Estimated by a model fitted to DFT

We ran ML-estimated r2SCAN+rVV10 on LaRu2(100) grown on hafnium diboride (11-20) and found that its W_sep is 4.29 J/m2.
We ran ML-estimated r2SCAN+rVV10 on Sb2Te(0001) grown on triclinic HZO(001) [baddeleyite (001)] (remark: this method failed a lab check: work of separation) and found that its W_sep is 0.39 J/m2.
When monoclinic molybdenum dioxide (10-1) grown on hexagonal copper aluminum oxide (11-20) is calculated with ML-estimated r2SCAN+rVV10 (remark: this method failed a lab check: work of separation), the W_sep is 1.56 J/m2.
When Au(111) on TiC(001) (rock salt structure) is calculated with ML-estimated r2SCAN+rVV10 (remark: this method has passed no lab check, and failed one on pairs that react), the W_sep is 1.82 J/m2.
We ran ML-estimated r2SCAN+rVV10 on Fm-3m Ag(111) on P63/mmc CuAlO2(11-20) (remark: this method failed a lab check: work of separation) and found that its W_sep is 1.04 J/m2.
We ran ML-estimated r2SCAN+rVV10 on magnesium sulfide (100) grown on thallium chloride (110) and found that its W_sep is 0.53 J/m2.
When platinum silicide (011) grown on Ti3AlC(111) is calculated with ML-estimated r2SCAN+rVV10, the W_sep is 3.54 J/m2.
When P213 CoSi(110) on P42/mnm TaO2(100) is calculated with ML-estimated r2SCAN+rVV10, the W_sep is 1.21 J/m2.